O-site F in magnesium carbonate (space group Pmmn) (in the growth environment that most promotes this defect) was studied in ML-r2SCAN with HSE06 band edges (remark: further charges may be stable), where its E_form (EF at midgap) equals 2.60 eV. Ge-site P in Ba5Ge2N6 (space group C2/c) was studied in an ML model of the study of a defect (r2SCAN, against HSE06's band edges) (remark: further charges may be stable), where its ΔEf of the defect at midgap under optimal growth conditions for its formation equals -0.32 eV. Within an ML model of the study of a defect (r2SCAN+rVV10, against HSE06's band edges), interstitial Au in As2S3 (space group R-3m) (remark: further charges may be stable) is found to have a ΔEf of the defect at midgap under optimal growth conditions for its formation of 1.00 eV. Within ML-r2SCAN with HSE06 band edges, a S-site vacancy in CZGS (space group I-4) (in the growth environment that most promotes this defect) (remark: further charges may be stable) is found to have an E_form (EF at midgap) of 1.53 eV. Within ML-r2SCAN+rVV10 with HSE06 band edges, N on Se's site in InSbSe (space group C2/m) (in the growth that favours it most) (remark: further charges may be stable) is found to have an E_form (EF at midgap) of 2.55 eV. O on F's site in Ca2BiF (space group P21/c) (in the growth that favours it most) was studied in ML-r2SCAN+rVV10 with HSE06 band edges (remark: further charges may be stable), where its E_form (EF at midgap) equals 0.30 eV. Within ML-r2SCAN with HSE06 band edges, Zn-site Al in wurtzite-stannite Ag2ZnSiS4 (in the growth environment that most promotes this defect) (remark: further charges may be stable) is found to have an E_form (EF at midgap) of 0.71 eV. O-site C in cadmium arsenate (space group P2_1/c) (in the growth environment that most promotes this defect) was studied in ML-r2SCAN with HSE06 band edges (remark: further charges may be stable), where its E_form (EF at midgap) equals 2.86 eV. Cd-site In in HgCdSeS (space group R3m) (in the growth environment that most promotes this defect) was studied in ML-r2SCAN+rVV10 with HSE06 band edges (remark: further charges may be stable), where its E_form (EF at midgap) equals -0.27 eV. The Na interstitial in aluminium tantalate (space group C2/m) was studied in an ML model of the study of a defect (r2SCAN, against HSE06's band edges, with one trapped carrier's self-interaction removed) (remark: further charges may be stable), where its ΔEf of the defect at midgap under optimal growth conditions for its formation equals -0.16 eV. Dy on Mg's site in Mg2VN3 (space group Cmc21) (in the growth that favours it most) was studied in ML-r2SCAN with HSE06 band edges (remark: further charges may be stable), where its E_form (EF at midgap) equals 0.12 eV. Within an ML model of the study of a defect (r2SCAN, against HSE06's band edges), O-site Br in CsUVO6 (space group P2_1/c) (remark: further charges may be stable) is found to have a ΔEf of the defect at midgap under optimal growth conditions for its formation of 0.71 eV.